Estimates for ideal, clean interfaces

With ML-predicted r2SCAN+rVV10, we obtain for La (001) on top of β-YF3-type YF3 (001) (remark: this method failed a lab check: a work of adhesion's change between two substrates) an ideal work of separation (W_sep) of 1.01 J m⁻². With ML-predicted r2SCAN+rVV10, we obtain for P63/mmc V2GaC(0001) on Fm-3m K2O(111) (remark: this method failed a lab check: work of separation) a separation work of 0.6 J m⁻². With ML-predicted r2SCAN+rVV10, we obtain for a cubic Co2MnSi (111)/orthorhombic Pb3O4 (110) stack (remark: this method failed a lab check: work of separation) a separation work of 1.97 J m⁻². With ML-predicted r2SCAN+rVV10, we obtain for a cubic Lu2Ti2O7 (100)/SiO2 (001) [P41212] stack a separation work of 2.34 J m⁻².